Gd3Y13O24 (P1); ML-r²SCAN and HSE06; highest longitudinal piezoelectric coefficient g 3 mV m/N
monoclinic Cd$_{2}$O$_{7}$PV (Cm); ML-r²SCAN+U and HSE06; highest longitudinal piezoelectric coefficient g 187 mV m/N
monoclinic ordered CuIn$_{0.5}$Al$_{0.5}$SeS (C2); ML-r²SCAN; highest longitudinal piezoelectric coefficient g 26 mV m/N
tetragonal Ga$_{2}$MgP$_{4}$Sn (I$\bar{4}$2m); ML-r²SCAN; highest longitudinal piezoelectric coefficient g 7 mV m/N
monoclinic ordered GaAs$_{0.5}$P$_{1.5}$ (Pm); ML-r²SCAN; highest longitudinal piezoelectric coefficient g 10 mV m/N
Rb2O2H2SeCl4 (Cmc21); ML-r²SCAN; highest longitudinal piezoelectric coefficient g 154 mV m/N
tetragonal F$_{2}$La$_{2}$SeTe (P4mm); ML-r²SCAN; highest longitudinal piezoelectric coefficient g 42 mV m/N
KBi(SO4)Br2 (P212121); ML-r²SCAN; highest longitudinal piezoelectric coefficient g 46 mV m/N
orthorhombic Ag$_{3}$AsS$_{4}$ (Pmn2$_{1}$); ML-r²SCAN; highest longitudinal piezoelectric coefficient g 162 mV m/N
Ca3Al3TaSi2O14 (P321); ML-r²SCAN; highest longitudinal piezoelectric coefficient g 32 mV m/N
tetragonal Ga$_{2}$Se$_{4}$Sn (I$\bar{4}$2m); ML-r²SCAN and PBEsol+U; highest longitudinal piezoelectric coefficient g 31 mV m/N
tetragonal AgDyTe$_{2}$ (P$\bar{4}$2$_{1}$m); ML-r²SCAN+rVV10 and r²SCAN; highest longitudinal piezoelectric coefficient g 32 mV m/N
Pd3GeO8 (I-42m); ML-r²SCAN; highest longitudinal piezoelectric coefficient g 18 mV m/N
ZnMnTeSe (R3m); ML-r²SCAN+rVV10 and HSE06; highest longitudinal piezoelectric coefficient g 22 mV m/N
tetragonal O$_{4}$RhSb (I4$_{1}$md); ML-r²SCAN; highest longitudinal piezoelectric coefficient g 6 mV m/N
trigonal F$_{6}$InSiTl (P3m1); ML-r²SCAN; highest longitudinal piezoelectric coefficient g 203 mV m/N
Mg3BeS4 (P-43m); ML-r²SCAN and PBEsol+U; highest longitudinal piezoelectric coefficient g 56 mV m/N
trigonal AcNbO$_{4}$ (P3$_{1}$21); ML-r²SCAN; highest longitudinal piezoelectric coefficient g 42 mV m/N
AlCr2VS6 (R3); ML-r²SCAN+rVV10 and r²SCAN; highest longitudinal piezoelectric coefficient g 15 mV m/N
ScGaHfO5 (Cmc21); ML-r²SCAN and HSE06; highest longitudinal piezoelectric coefficient g 9 mV m/N
orthorhombic BeS$_{2}$Zn (Pna2$_{1}$); ML-r²SCAN; highest longitudinal piezoelectric coefficient g 10 mV m/N
CaAgCeF6 (P42nm); ML-r²SCAN; highest longitudinal piezoelectric coefficient g 28 mV m/N
rhombohedral Mg$_{2}$NbO$_{6}$Sb (R3); ML-r²SCAN; highest longitudinal piezoelectric coefficient g 72 mV m/N
CdTiN2 (Pna21); ML-r²SCAN; highest longitudinal piezoelectric coefficient g 52 mV m/N